{"compound": "CaZn2O3", "space_group": "P21", "system": "at 300 K", "method": "ML-r2SCAN", "wave-like tunneling share of κL in percent": 5.8}
{"compound": "tetragonal Cu2InBSe4", "space_group": "No. 82", "system": "T = 300 K", "method": "ML-r2SCAN", "wave-like tunneling share of κL in percent": 3.4}
{"compound": "rhombohedral calcium fluorosilicate", "space_group": "No. 148", "system": "T = 300 K", "method": "ML-r2SCAN", "wave-like tunneling share of κL in percent": 17.5}
{"compound": "Al2NAs", "space_group": "P-4m2", "system": "at 300 K", "method": "ML-r2SCAN+rVV10", "wave-like tunneling share of κL in percent": 0.1}
{"compound": "Cu2FeGeSe4", "space_group": "I-42m", "system": "at 300 K", "method": "ML-r2SCAN", "wave-like tunneling share of κL in percent": 1.8}
{"compound": "monoclinic Tm2OSe2", "space_group": "No. 14", "system": "T = 300 K", "method": "ML-r2SCAN", "wave-like tunneling share of κL in percent": 7.0}
{"compound": "monoclinic CaFe4HO8", "space_group": "No. 8", "system": "T = 300 K", "method": "ML-r2SCAN+U", "wave-like tunneling share of κL in percent": 13.1}
{"compound": "rhombohedral AsGeSe", "space_group": "No. 166", "system": "T = 300 K", "method": "ML-r2SCAN+rVV10", "wave-like tunneling share of κL in percent": 0.7}
{"compound": "orthorhombic CsLaGe", "space_group": "No. 62", "system": "T = 300 K", "method": "ML-r2SCAN", "wave-like tunneling share of κL in percent": 11.4}
{"compound": "RbYZnTe3", "space_group": "Cmcm", "system": "at 300 K", "method": "ML-r2SCAN+rVV10", "wave-like tunneling share of κL in percent": 7.3}
{"compound": "orthorhombic Ca2MgO3", "space_group": "No. 71", "system": "T = 300 K", "method": "ML-r2SCAN", "wave-like tunneling share of κL in percent": 7.3}
{"compound": "triclinic ordered AlInTe2.25S0.75", "space_group": "No. 1", "system": "T = 300 K", "method": "ML-r2SCAN+rVV10", "wave-like tunneling share of κL in percent": 2.8}